Machine-learning estimates, not calculations

| crystal | system | method | binding energy of the complex for Fermi level at the host's own trapped hole's level (isolated defects minus complex) [eV] |
|---|---|---|---|
| m-HfO2 | As_Hf-Sn_Hf pair | ML-HSE06 | 0.14 |